Estimates, from a fitted model

# ML-estimated formation enthalpy [eV/atom]; ML-estimated melting temperature [K]; ML-estimated volume per atom V₀ [Å³]; ML-estimated shear modulus μ [gigapascals]; ML-estimated Debye temperature θ_D [kelvin]
Ge2SN2 (Cmc2_1), -0.29 1400 15.95 53 449
NiV, -0.13 1600 12.13 83 448
Gd0.94La0.06CoO2.968, -2.61 2000 10.66 96 477
KH3SO5, -1.52 570 12.01 10.7 311
Yb3Si4, -0.67 1500 20.1 47.9 309
Cd24Tm5 (I-43m), -0.24 1000 22.5 29.4 211
K2TeF6, -2.59 780 16.57 11.5 228
Mo3O10, -1.87 960 12.92 38.6 394
Sr3O4, -2.72 1800 16.31 43.1 379
CsIO2 (Pnma), -1.10 750 25.4 9.0 146
Mo8S, -0.12 2200 15.20 95 364
V3CeRb3Ge2O15, -2.50 1300 16.45 28.1 344
Ag4Gd5Tb3O14, -2.91 1900 15.50 43.7 297
BaSr2F6, -4.20 1600 17.37 30.4 333
GaNaBF7, -3.04 650 12.50 16.8 320
MoRh5, -0.15 2100 13.93 136 456
Ba2SeO5, -2.30 1500 16.67 29.0 293
Ba3N2, -0.67 1200 27.6 13.7 164
PY2, -1.26 2100 24.4 45.2 346
Ag9Sm2K2Sb3Se16, -0.61 1000 25.1 16.2 174
Ta3.6Sb0.4, -0.12 2500 18.38 76 242
Er2CrAs4, -0.94 1500 19.94 42.8 265
Al2ZrH2O4, -2.64 1600 10.49 74 650
CrTe3, -0.27 1000 26.8 20.9 184
Sm10O19, -3.38 2400 13.69 64 402
Rh3Sc2 (Cmcm), -0.80 1800 15.88 60 338
Co0.2Ru0.8Si2.92 (Im-3), -0.34 1500 13.90 98 558
Fe4CO4, -1.31 1400 10.38 55 451
Sc2CBr2, -1.55 1500 20.4 27.5 310
KAg2Br3 (Pnma), -0.99 620 29.2 6.7 128
I4O12Ti, -0.78 780 14.64 25.6 279
IrTa3, -0.47 2900 16.82 127 330